Estimates for ideal, clean interfaces

ML-estimated r²SCAN+rVV10 predicts that RbF(100) on top of SnF3(100) has an ideal work of separation (W_sep) of 0.21 J/m².
ML-estimated r²SCAN+rVV10 gives Li(110) on K-ended KMgF3(001) (cubic perovskite structure) (remark: this method failed a lab check: a work of adhesion's change between two substrates) a separation work of 0.48 J/m².
ML-estimated r²SCAN+rVV10 gives MoGe2(100) on top of Ru7B3(11-20) an ideal work of separation (W_sep) of 3.99 J/m².
ML-estimated r²SCAN+rVV10 predicts that MnTiO3(01-12) on top of MgGeP2(100) has an ideal work of separation (W_sep) of 1.03 J/m².
ML-estimated r²SCAN+rVV10 gives Fm-3m Ir(111) on Fm-3m GeTe(111) (remark: this method failed a lab check: work of separation) an ideal work of separation (W_sep) of 2.09 J/m².
ML-estimated r²SCAN+rVV10 predicts that Fm-3m Pt(100) on P-3m1 Ta2C(0001) has an ideal work of separation (W_sep) of 6.98 J/m².
ML-estimated r²SCAN+rVV10 gives hexagonal GaN(11-20) on top of NaMgF3(101) an ideal work of separation (W_sep) of 1.52 J/m².
ML-estimated r²SCAN+rVV10 predicts that P4/mmm CoPt(101) on P6/mmm HfB2(0001) has an ideal work of separation (W_sep) of 5.26 J/m².
ML-estimated r²SCAN+rVV10 predicts that the Al(001)/VSi-terminated V3Si(001) interface (remark: this method has passed no lab check, and failed one on pairs that react) has a separation work of 3.19 J/m².
ML-estimated r²SCAN+rVV10 predicts that body-centered cubic W(100) on top of SrNb4O6(001) has an ideal work of separation (W_sep) of 2.44 J/m².
ML-estimated r²SCAN+rVV10 predicts that CuAl2(211) on top of V3B4(001) has an ideal work of separation (W_sep) of 4.08 J/m².
ML-estimated r²SCAN+rVV10 gives Al(110) on top of ScS(100) an ideal work of separation (W_sep) of 0.93 J/m².
ML-estimated r²SCAN+rVV10 gives Fm-3m Ni(110) on Pm-3m TaIr3(110) an ideal work of separation (W_sep) of 4.23 J/m².
ML-estimated r²SCAN+rVV10 predicts that TaN(10-11) (P-62m) on top of YAg(110) has an ideal work of separation (W_sep) of 2.91 J/m².
ML-estimated r²SCAN+rVV10 predicts that Cu(110) on top of WP2(111) has an ideal work of separation (W_sep) of 2.76 J/m².
ML-estimated r²SCAN+rVV10 predicts that Na2HgO2(001) on top of AgGaS2(110) has an ideal work of separation (W_sep) of 0.31 J/m².
ML-estimated r²SCAN+rVV10 gives TaTe4(100) on top of TaN(11-20) (P-62m) an ideal work of separation (W_sep) of 0.44 J/m².
ML-estimated r²SCAN+rVV10 gives P213 RuSi(100) on Fm-3m CaF2(111) an ideal work of separation (W_sep) of 0.55 J/m².
ML-estimated r²SCAN+rVV10 gives NdScO3(101) on top of ZnGa2Se4(001) an ideal work of separation (W_sep) of 1.74 J/m².
ML-estimated r²SCAN+rVV10 predicts that Bi4Se3(0001) on top of PrHg(110) has an ideal work of separation (W_sep) of 1.63 J/m².
ML-estimated r²SCAN+rVV10 gives the V(110)/InTaO4(−111) interface (remark: this method failed a lab check: a work of adhesion's change between two substrates) a separation work of 3.05 J/m².
ML-estimated r²SCAN+rVV10 predicts that LaNi2(100) on top of ZrW2(100) has an ideal work of separation (W_sep) of 4.51 J/m².
ML-estimated r²SCAN+rVV10 gives tetragonal MoO2(001) on top of CsAu(110) (remark: this method failed a lab check: work of separation) an ideal work of separation (W_sep) of 0.9 J/m².
ML-estimated r²SCAN+rVV10 gives 4H SiC(10-10) on top of Ca4As2O(001) an ideal work of separation (W_sep) of 1.26 J/m².
ML-estimated r²SCAN+rVV10 gives Rb2Se(111) on top of BaNiO3(10-10) an ideal work of separation (W_sep) of 0.7 J/m².
ML-estimated r²SCAN+rVV10 gives Cr(111) on top of NbTe4(100) an ideal work of separation (W_sep) of 2.17 J/m².
ML-estimated r²SCAN+rVV10 gives VNi3(101) on top of BeO(11-20) (remark: this method failed a lab check: work of separation) an ideal work of separation (W_sep) of 1.81 J/m².
ML-estimated r²SCAN+rVV10 gives TaSb2(001) on top of rock-salt NbN(100) an ideal work of separation (W_sep) of 2.22 J/m².
ML-estimated r²SCAN+rVV10 gives Ta3Al2C(110) on top of Zn(10-10) an ideal work of separation (W_sep) of 3.01 J/m².
ML-estimated r²SCAN+rVV10 gives rock-salt NbN(100) on top of BeF2(10-11) (remark: this method failed a lab check: work of separation) an ideal work of separation (W_sep) of 1.09 J/m².
ML-estimated r²SCAN+rVV10 predicts that Zr(0001) on N-ended Ti3AlN(001) (antiperovskite structure) (remark: this method has passed no lab check, and failed one on pairs that react) has a separation work of 3.61 J/m².
ML-estimated r²SCAN+rVV10 gives the Zr(0001)/LaPO4(001) interface (remark: this method failed a lab check: a work of adhesion's change between two substrates) a separation work of 1.5 J/m².